Surrogate-model predictions

| Crystal | Method | Remark | W_sep [J/m²] |
|---|---|---|---|
| film of TiRu(111) (Pm-3m) on BiF₃(100) (Pnma) | ML-predicted r²SCAN+rVV10 | this method failed a lab check: work of separation | 2.29 |
| P4/mmm TiAl(001) on Pnma SrHfO3(101) | ML-predicted r²SCAN+rVV10 | this method failed a lab check: work of separation | 2.7 |
| film of PrOI(001) (P4/nmm) on AlGaN₂(010) (Pmc2₁) [wurtzite (10-10)] | ML-predicted r²SCAN+rVV10 | - | 0.29 |
| Pbcn Mo2C(111) on Pbcn W2C(010) | ML-predicted r²SCAN+rVV10 | - | 5.25 |
| Pm-3m VRh3(111) on Fd-3m LaPt2(111) | ML-predicted r²SCAN+rVV10 | - | 3.72 |
| film of V₂AlC(0001) (P6₃/mmc) on IrSi(101) (Pnma) | ML-predicted r²SCAN+rVV10 | - | 4.87 |
| film of Au(111) on baddeleyite-structured HfO₂(111) | ML-predicted r²SCAN+rVV10 | this method failed a lab check: a work of adhesion's change between two substrates | 0.68 |
| film of Lu(10-10) (P6₃/mmc) on Gd₂BiO₂(101) (I4/mmm) | ML-predicted r²SCAN+rVV10 | - | 2.5 |
| film of HfB₂(11-20) (P6/mmm) on LuPd(100) (Pm-3m) | ML-predicted r²SCAN+rVV10 | - | 4.06 |
| film of TiAlN₂(001) (P4/mmm) [rock salt (100)] on CdSnP₂(110) (I-42d) | ML-predicted r²SCAN+rVV10 | this method failed a lab check: work of separation | 1.74 |
| film of MoP₂(010) (Cmc2₁) on Cu₂O(111) (Pn-3m) | ML-predicted r²SCAN+rVV10 | this method failed a lab check: work of separation | 1.67 |
| P-6m2 WC(11-20) on I4/mcm CuAl2(110) | ML-predicted r²SCAN+rVV10 | - | 3.63 |
| Im-3m Mo(100) on I-42d SiO2(001) | ML-predicted r²SCAN+rVV10 | this method failed a lab check: work of separation | 2.48 |
| Ibam Ti6Ge5(010) on Pnma Ca2Sn(001) | ML-predicted r²SCAN+rVV10 | this method failed a lab check: work of separation | 1.63 |
| film of Gd₂BiO₂(001) (I4/mmm) on TiB₂(10-11) (P6/mmm) | ML-predicted r²SCAN+rVV10 | - | 2.64 |
| film of FePt(101) (P4/mmm) on TiAl₃(001) (I4/mmm) | ML-predicted r²SCAN+rVV10 | - | 4.12 |
| P63/mmc WS2(0001) on R-3c LaAlO3(0001) | ML-predicted r²SCAN+rVV10 | - | 0.37 |
| film of B₁₃C₂(01-12) (R-3m) on Pd₇Se₂(10-1) (P2₁/c) | ML-predicted r²SCAN+rVV10 | - | 3.75 |
| film of Ir(111) (Fm-3m) on SrMoO₄(101) (I4₁/a) | ML-predicted r²SCAN+rVV10 | this method failed a lab check: work of separation | 0.73 |
| Ba(110) on IrO2(101) (rutile structure) | ML-predicted r²SCAN+rVV10 | this method has passed no lab check, and failed one on pairs that react | 3.14 |
| film of LaMg₃(100) (Fm-3m) on Bi₄Se₃(0001) (R-3m) | ML-predicted r²SCAN+rVV10 | - | 2.43 |
| V(110) on ZrSi(210) (FeB structure) | ML-predicted r²SCAN+rVV10 | this method has passed no lab check, and failed one on pairs that react | 3.8 |
| film of Mo₅Si₃(110) (I4/mcm) on ScAl₃(110) (Pm-3m) | ML-predicted r²SCAN+rVV10 | - | 3.06 |
| film of Sr(001) on ZnTiO₃(0001) | ML-predicted r²SCAN+rVV10 | this method failed a lab check: a work of adhesion's change between two substrates | 1.9 |